Cu4 Mn1 Ni2 [I4/mmm, No. 139], (001) surface plane; ML-DFT (r2SCAN); Cl adsorption energy (r2SCAN): -1.63 eV
CdAl8B14 [P-6m2], (10-12) surface; an ML model of the study of adsorption in HSE06+D4 (starting from r2SCAN's structures); E_ads(H) from HSE06+D4: -0.86 eV
Cu3 Ge2 [P4/m, No. 83], (121) surface plane; ML-DFT (r2SCAN); H adsorption energy (r2SCAN): -0.07 eV
Rh3 Se2 [R32, No. 155], (10-11) surface plane; ML-DFT (r2SCAN); ΔE_OOH* (r2SCAN): 3.84 eV
S3 Sc1 [R-3m, No. 166], (01-18) surface plane; ML-DFT (r2SCAN); F adsorption energy (r2SCAN): -0.17 eV
Zr2TiN3 [I4/mmm], (001) surface; an ML model of the study of adsorption in HSE06 (starting from r2SCAN's structures); E_ads of NH3 (HSE06): -0.69 eV
Ga4 Ge2 Zr1 [I4/mmm, No. 139], (101) surface plane; ML-RPBE; E_ads(C) from RPBE: 3.12 eV
C2 Sc1 Ti1 [Cm, No. 8], (11-1) surface plane; ML-RPBE; E_ads(S) from RPBE: -2.70 eV
Ni1 Pt1 U1 [P-62m, No. 189], (10-10) surface plane; ML-RPBE; E_ads(H) from RPBE: -0.46 eV
Al7 Ge1 Y12 [I4/mcm, No. 140], (310) surface plane; ML-RPBE; E_ads(C) from RPBE: 1.13 eV
Cs6 K2 Na1 Ta3 Te12 [P63, No. 173], (10-10) surface plane; ML-RPBE; E_ads(H) from RPBE: 0.63 eV
Ca2 O8 Ti3 [P63mc, No. 186], (10-12) surface plane; an ML model of the study of adsorption in HSE06+D4 (starting from r2SCAN's structures); OH adsorption energy (HSE06+D4): 1.19 eV
O5 Sb2 [C2/m, No. 12], (021) surface plane; an ML model of the study of adsorption in HSE06+D4 (starting from r2SCAN's structures); E_ads(O) from HSE06+D4: 3.64 eV
Ca1 Hf1 O3 [Pnma, No. 62], (121) surface plane; ML-DFT (r2SCAN); S adsorption energy (r2SCAN): -0.03 eV
Hf3 V8 Zr1 [Cm, No. 8], (20-1) surface plane; an ML model of the study of adsorption in HSE06+D4 (starting from r2SCAN+rVV10's structures); E_ads(O) from HSE06+D4: -3.35 eV
TaMn4Ni27 [Cm], (111) surface; ML-RPBE; E_ads(C) from RPBE: 1.84 eV